Rough figures, taken from calculations and perturbed at random.

Note that the approximate PBE0 binding energy of the complex (positive means attraction) for O(N) (q = +1) + V(Si) (q = -3) → (O(N)–V(Si)) (q = -2) for a silicon vacancy next to an oxygen-on-nitrogen antisite in sinoite (disilicon dinitride oxide) (remark: O_N–v_Si can rearrange into a lower defect; v_Si(-3) may not be converged; v_Si can rearrange into a lower defect) is about 4.27 eV.
Property: binding energy of the complex (positive means attraction) for As(Ge) (q = +1) + As(Ge) (q = +1) → (As(Ge)–As(Ge)) (q = +2); system: arsenic on the germanium site next to arsenic on the germanium site in rutile germanium(IV) oxide (P4_2/mnm); approximate DFT-r2SCAN value: -0.47 eV.
Approximate DFT-HSE06 predicts the binding energy of the complex (positive means attraction) for EF at the VBM for tin on the zinc site next to fluorine on the oxygen site in zincite (zinc monoxide) to be -1.08 eV.
Density functional theory with approximate DFT-r2SCAN puts the binding energy of the complex (positive means attraction) for As(N) (q = 0) + Cd(Ga) (q = -1) → (As(N)–Cd(Ga)) (q = -1) for cadmium on the gallium site next to arsenic on the nitrogen site in wurtzite gallium mononitride (P6_3mc) (remark: As_N–Cd_Ga can rearrange into a lower defect) at 0.1 eV.
Estimated binding energy of the complex (positive means attraction) for B(Al) (q = 0) + V(Al) (q = -1) → (B(Al)–V(Al)) (q = -1) for an aluminum vacancy next to boron on the aluminum site in wurtzite aluminium nitride (P6_3mc) (remark: B_Al–v_Al can rearrange into a lower defect; v_Al can rearrange into a lower defect) (approximate DFT-r2SCAN): 0.7 eV.
System: an oxygen–lanthanum divacancy in A-type lanthanum sesquioxide; functional: approximate DFT-HSE06; binding energy of the complex (positive means attraction) for EF at midgap: about 1.19 eV.
System: strontium on the zirconium site next to chlorine on the oxygen site in monoclinic zirconium(IV) oxide (remark: the host may rearrange around Cl_O(+3); the host may rearrange around Sr_Zr(+2)); functional: approximate DFT-HSE06; binding energy of the complex (positive means attraction) for Fermi level at the host's own trapped hole's level: about 1.05 eV.
Density functional theory with approximate DFT-HSE06 puts the binding energy of the complex (positive means attraction) for EF at the CBM for a zinc vacancy next to nitrogen on the oxygen site in wurtzite zinc monoxide (remark: N_O–v_Zn can rearrange into a lower defect) at about -0.19 eV.
With the approximate DFT-r2SCAN functional, the binding energy of the complex (positive means attraction) for Y(Al) (q = 0) + V(N) (q = +1) → (Y(Al)–V(N)) (q = +1) for a nitrogen vacancy next to yttrium on the aluminum site in 2H-aluminium nitride works out to 0.6 eV.
Approximate PBE0 predicts the binding energy of the complex (positive means attraction) for Si(Sc) (q = -1) + H(i) (q = -1) → (Si(Sc)–H(i)) (q = -2) for a hydrogen interstitial defect next to silicon on the scandium site in cubic scandium sesquioxide (Ia-3) to be -0.59 eV.
[approximate PBE0] The binding energy of the complex (positive means attraction) for Ti(Hf) (q = -1) + Zr(Hf) (q = 0) → (Ti(Hf)–Zr(Hf)) (q = -1) for zirconium on the hafnium site next to titanium on the hafnium site in o-hafnium(IV) oxide (Pca2_1) is about 0.14 eV.
Next is a lanthanum vacancy next to strontium on the lanthanum site in rhombohedral perovskite lanthanum aluminium oxide, where approximate PBE0 puts the binding energy of the complex (positive means attraction) for Sr(La) (q = -1) + V(La) (q = -3) → (Sr(La)–V(La)) (q = -4) at -0.17 eV.
